Machine-learning estimates, not calculations

compound	symmetry	case	functional	pair binding energy for Fermi energy at mid-gap (> 0 is attractive) [eV]
hexagonal La$_2$O$_3$	P$\bar{3}$m1	iodine substitutional on oxygen paired with a carbon substitutional on lanthanum (IO–CLa)	estimated HSE06 hybrid DFT	1.86